| compound | symmetry | system | functional | remark | result |
|---|---|---|---|---|---|
| KRb7Ca4Te8O24 | R-3m | - | ML-r2SCAN shifted to the HSE06 gap | - | n<sub>⊥c</sub> (λ = 589 nm) 1.86 |
| Ba<sub>3</sub>ReO<sub>6</sub> | P2<sub>1</sub>/c, no. 14 | - | ML-r2SCAN | - | effective mass of holes in the c direction 6.2 m_0 |
| La<sub>2</sub>PdSiO<sub>6</sub> | P1, no. 1 | - | ML-r2SCAN | - | effective mass of the hole polaron 11.7 m_0 |
| MgZnCd<sub>2</sub>Se<sub>4</sub> | Pna2<sub>1</sub>, no. 33 | - | ML-r2SCAN+rVV10 and r2SCAN | - | mean longitudinal optical phonon energy 28.4 meV |
| Sn<sub>2</sub>MnAg | P4/mmm, no. 123 | - | ML-r2SCAN | - | hydrostatic bulk modulus 63 GPa |
| Ba<sub>2</sub>Ni<sub>2</sub>Ti<sub>2</sub>N | C2/m, no. 12 | - | ML-r2SCAN | - | C66 24.4 GPa |
| TaPd<sub>6</sub>Pt | P-3, no. 147 | - | ML-r2SCAN | - | heat of formation with spin-orbit effects included -0.33 eV/atom |
| Ag<sub>2</sub>Cr<sub>2</sub>O<sub>7</sub> (silver(I) dichromate) | C2/c, no. 15 | - | ML-r2SCAN | - | predicted ∂E<sub>g</sub>/∂(ln V) 2.71 eV |
| HfZr2Ni4Bi2As2 | I-42m | at 300 K | ML-r2SCAN | - | median speed of heat-carrying phonons 2.35 km s⁻¹ |
| Sr<sub>7</sub>CaNiFe<sub>7</sub>O<sub>24</sub> | R3m, no. 160 | - | ML-r2SCAN+U | - | volume per atom 11.2 Å3/atom |
| La<sub>2</sub>Mg<sub>5</sub> | Ibam, no. 72 | - | ML-r2SCAN | - | maximum plasma frequency 2.47 eV |
| ordered Hg<sub>0.5</sub>Mg<sub>0.5</sub>S | R3m, no. 160 | - | ML-r2SCAN+rVV10 | - | highest longitudinal-optic mode frequency at the Brillouin zone centre 375 1/cm |
| BiMg2ScO6 | R3 | - | ML-r2SCAN | - | e⁻ polaron binding energy 126 meV |
| Cu2BeSnSe4 | I-4 | Al on Sn's site, in the growth that favours it most | ML-r2SCAN with HSE06 band edges | further charges may be stable | E<sub>f</sub>(q = -1, E<sub>F</sub> = E<sub>VBM</sub>) 0.72 eV |
| La3RhAgPdSn3 | P-6 | - | ML-r2SCAN | - | volume-normalised absorption cross-section of a small spherical particle in water over 400–700 nm 13.9 μm²/μm³ |
| ordered GdSb<sub>0.75</sub>As<sub>0.25</sub> | Cmmm, no. 65 | - | ML-r2SCAN | - | first (lowest) plasmon energy 14.6 eV |